A fitted model's guesses for real and hypothetical materials (not calculations).

| Compound | Theory | Remark | Hole barrier from the first layer into the second [eV] |
|---|---|---|---|
| SrZr0.5Ti0.5O3/SrZr0.5Hf0.5O3 on KNbO3(001) | an ML model of a dielectric-dependent hybrid + spin-orbit coupling | this method failed a lab check | 0.31 |
| β-Al1.25Ga0.75O3/β-Ga2O3 on β-In0.25Ga1.75O3(001) | an ML model of a dielectric-dependent hybrid + spin-orbit coupling | this method failed a lab check | -0.17 |
| β-In$_{0.5}$Al$_{1.5}$O$_3$/β-Ga$_{1.25}$Al$_{0.75}$O$_3$ heterojunction (substrate: β-In$_{0.5}$Ga$_{1.5}$O$_3$(010)) | an ML model of a dielectric-dependent hybrid + spin-orbit coupling | this method failed a lab check | -0.30 |
| β-Ga$_{1.75}$Al$_{0.25}$O$_3$/β-Ga$_2$O$_3$ heterojunction (substrate: β-Al$_{0.25}$In$_{0.5}$Ga$_{1.25}$O$_3$(010)) | an ML model of a dielectric-dependent hybrid + spin-orbit coupling | this method failed a lab check | 0.03 |
| β-Ga$_{1.5}$Al$_{0.5}$O$_3$/β-Al$_{0.75}$In$_{0.5}$Ga$_{0.75}$O$_3$ heterojunction (substrate: β-AlGaO$_3$(010)) | an ML model of a dielectric-dependent hybrid + spin-orbit coupling | this method failed a lab check | -0.05 |
| PbZrO$_3$/SrTi$_{0.5}$Hf$_{0.5}$O$_3$ heterojunction (substrate: Ca$_{0.5}$Pb$_{0.5}$HfO$_3$(001)) | an ML model of a dielectric-dependent hybrid + spin-orbit coupling | this method failed a lab check | 1.01 |
| β-Ga$_{1.5}$Al$_{0.5}$O$_3$/β-Al$_{0.5}$In$_{0.25}$Ga$_{1.25}$O$_3$ heterojunction (substrate: β-Al$_{1.25}$Ga$_{0.75}$O$_3$(001)) | an ML model of a dielectric-dependent hybrid + spin-orbit coupling | this method failed a lab check | -0.11 |
| β-Al0.25Ga1.75O3/β-Ga2O3 on β-Al0.25In0.25Ga1.5O3(−201) | an ML model of a dielectric-dependent hybrid + spin-orbit coupling | this method failed a lab check | -0.01 |
| β-In$_{0.25}$Al$_{0.75}$GaO$_3$/β-Al$_{0.5}$In$_{0.25}$Ga$_{1.25}$O$_3$ heterojunction (substrate: β-Al$_{0.75}$In$_{0.25}$GaO$_3$(−201)) | an ML model of a dielectric-dependent hybrid + spin-orbit coupling | this method failed a lab check | -0.11 |
| BaZrO$_3$/Ba$_{0.5}$Ca$_{0.5}$Zr$_{0.25}$Hf$_{0.75}$O$_3$ heterojunction (substrate: PbHfO$_3$(001)) | an ML model of a dielectric-dependent hybrid + spin-orbit coupling | this method failed a lab check | 0.11 |
| PbGeO$_3$/Sr$_{0.5}$Ba$_{0.5}$TiO$_3$ heterojunction (substrate: KTa$_{0.5}$Nb$_{0.5}$O$_3$(001)) | an ML model of a dielectric-dependent hybrid + spin-orbit coupling | this method failed a lab check | 0.50 |
| BaTiO3/La0.5Bi0.5InO3 on KTa0.5Nb0.5O3(001) | an ML model of a dielectric-dependent hybrid + spin-orbit coupling | this method failed a lab check | -0.58 |
| β-Al$_{1.25}$In$_{0.25}$Ga$_{0.5}$O$_3$/β-Al$_{0.5}$In$_{0.25}$Ga$_{1.25}$O$_3$ heterojunction (substrate: β-AlGaO$_3$(001)) | an ML model of a dielectric-dependent hybrid + spin-orbit coupling | this method failed a lab check | -0.28 |
| β-In$_{0.5}$Al$_{1.5}$O$_3$/β-Ga$_2$O$_3$ heterojunction (substrate: β-Al$_{1.5}$Ga$_{0.5}$O$_3$(−201)) | an ML model of a dielectric-dependent hybrid + spin-orbit coupling | this method failed a lab check | 0.03 |
| CaHfO$_3$/SrSnO$_3$ heterojunction (substrate: Ba$_{0.5}$Pb$_{0.5}$Zr$_{0.5}$Ge$_{0.5}$O$_3$(001)) | an ML model of a dielectric-dependent hybrid + spin-orbit coupling | this method failed a lab check | 0.33 |
| La0.5Bi0.5Al0.75Sc0.25O3/NaSbO3 on BaTi0.5Ge0.5O3(001) | an ML model of a dielectric-dependent hybrid + spin-orbit coupling | this method failed a lab check | 1.00 |
| β-In$_{0.25}$Al$_{0.75}$GaO$_3$/β-Al$_{1.25}$In$_{0.5}$Ga$_{0.25}$O$_3$ heterojunction (substrate: β-Al$_{0.5}$Ga$_{1.5}$O$_3$(001)) | an ML model of a dielectric-dependent hybrid + spin-orbit coupling | this method failed a lab check | 0.03 |
| KSb$_{0.5}$Nb$_{0.5}$O$_3$/Ca$_{0.5}$Ba$_{0.5}$TiO$_3$ heterojunction (substrate: LaScO$_3$(001)) | an ML model of a dielectric-dependent hybrid + spin-orbit coupling | this method failed a lab check | -0.46 |
| BiScO$_3$/La$_{0.5}$Bi$_{0.5}$Ga$_{0.25}$Sc$_{0.75}$O$_3$ heterojunction (substrate: LaAl$_{0.75}$In$_{0.25}$O$_3$(001)) | an ML model of a dielectric-dependent hybrid + spin-orbit coupling | this method failed a lab check | 0.15 |
| KTaO$_3$/Sr$_{0.5}$Pb$_{0.5}$Sn$_{0.5}$Ti$_{0.5}$O$_3$ heterojunction (substrate: AgNbO$_3$(001)) | an ML model of a dielectric-dependent hybrid + spin-orbit coupling | this method failed a lab check | -1.04 |
| β-Al$_{0.25}$In$_{0.25}$Ga$_{1.5}$O$_3$/β-Ga$_{0.75}$Al$_{1.25}$O$_3$ heterojunction (substrate: β-AlGaO$_3$(010)) | an ML model of a dielectric-dependent hybrid + spin-orbit coupling | this method failed a lab check | 0.14 |
| PbTi$_{0.5}$Sn$_{0.5}$O$_3$/BaTiO$_3$ heterojunction (substrate: SrTiO$_3$(001)) | an ML model of a dielectric-dependent hybrid + spin-orbit coupling | this method failed a lab check | 0.61 |
| β-Ga$_{1.5}$In$_{0.5}$O$_3$/β-Al$_{0.25}$In$_{0.25}$Ga$_{1.5}$O$_3$ heterojunction (substrate: β-In$_{0.25}$Ga$_{1.75}$O$_3$(010)) | an ML model of a dielectric-dependent hybrid + spin-orbit coupling | this method failed a lab check | 0.00 |
| KSb$_{0.75}$Ta$_{0.25}$O$_3$/SrGe$_{0.5}$Hf$_{0.5}$O$_3$ heterojunction (substrate: LaScO$_3$(001)) | an ML model of a dielectric-dependent hybrid + spin-orbit coupling | this method failed a lab check | -0.05 |
| β-AlGaO$_3$/β-Al$_{0.25}$In$_{0.25}$Ga$_{1.5}$O$_3$ heterojunction (substrate: β-AlGaO$_3$(001)) | an ML model of a dielectric-dependent hybrid + spin-orbit coupling | this method failed a lab check | -0.19 |
| β-Al0.75Ga1.25O3/β-Al1.25In0.25Ga0.5O3 on β-Al0.5Ga1.5O3(001) | an ML model of a dielectric-dependent hybrid + spin-orbit coupling | this method failed a lab check | 0.13 |
| β-Al$_{1.25}$In$_{0.5}$Ga$_{0.25}$O$_3$/β-Ga$_{1.25}$Al$_{0.75}$O$_3$ heterojunction (substrate: β-Al$_{0.5}$Ga$_{1.5}$O$_3$(010)) | an ML model of a dielectric-dependent hybrid + spin-orbit coupling | this method failed a lab check | -0.14 |
| SrSn0.5Ti0.5O3/Ba0.5Sr0.5Zr0.75Sn0.25O3 on BaZr0.5Ti0.5O3(001) | an ML model of a dielectric-dependent hybrid + spin-orbit coupling | this method failed a lab check | 0.31 |
| β-In$_{0.5}$Al$_{1.5}$O$_3$/β-Ga$_{1.5}$Al$_{0.5}$O$_3$ heterojunction (substrate: β-Al$_{0.25}$Ga$_{1.75}$O$_3$(−201)) | an ML model of a dielectric-dependent hybrid + spin-orbit coupling | this method failed a lab check | 0.00 |
| Pb$_{0.5}$Ba$_{0.5}$ZrO$_3$/Pb$_{0.5}$Sr$_{0.5}$SnO$_3$ heterojunction (substrate: Sr$_{0.5}$Pb$_{0.5}$SnO$_3$(001)) | an ML model of a dielectric-dependent hybrid + spin-orbit coupling | this method failed a lab check | 0.20 |
| LaAlO3/La0.5Y0.5Sc0.5In0.5O3 on KTaO3(001) | an ML model of a dielectric-dependent hybrid + spin-orbit coupling | this method failed a lab check | 0.17 |
| β-YGaO$_3$/β-Al$_{0.5}$In$_{0.25}$Ga$_{1.25}$O$_3$ heterojunction (substrate: β-Ga$_2$O$_3$(010)) | an ML model of a dielectric-dependent hybrid + spin-orbit coupling | this method failed a lab check | -0.03 |